Machine-learning estimates, not calculations

At the ML-estimated hybrid DFT (HSE06) level, the S_O–I_O pair in monoclinic HfO₂ (remark: shallow levels aren't counted) shows an E(+1/−1) - E_VBM of 5.01 eV.